Machine-learning estimates, not calculations

Task: estimate the ML-predicted HSE06 result for a Cu_i interstitial beside Si at a Zr site in monoclinic ZrO2 in P21/c (remark: shallow levels aren't counted).
Answer: position of the +3/+2 level above the VBM 0.53 eV

Q: What does estimated HSE06 give for Li on Ga's site next to interstitial Ni in zinc-blende GaAs?
A: The binding energy (positive if they attract) (Li_Ga(-2) + Ni_i(0) → Li_Ga–Ni_i(-2)) is 0.44 eV.

Q: What does estimated HSE06 give for a nearest-neighbor pair of a lithium atom at an interstitial site and gold in place of one carbon atom in 4H-SiC?
A: The binding energy associated with Au_C(-2) + Li_i(+1) → Au_C–Li_i(-1) is 1.93 eV.

Q: What does ML-HSE06 give for an Al_Hf substitution paired with a Hf atom at an interstitial site in polar orthorhombic HfO2 (remark: shallow levels aren't counted)?
A: The energy of the -3/-4 transition above the valence band top is 5.94 eV.